# Estimates from a network trained on simulations (not calculations)

ML-r2SCAN predicts that spinel Y₂ZnS₄ has a formation enthalpy of -1.95 eV atom⁻¹.
ML-r2SCAN predicts that Ba₃Ru₄Bi₄ (space group I4̄3m) has a formation enthalpy of -0.29 eV atom⁻¹.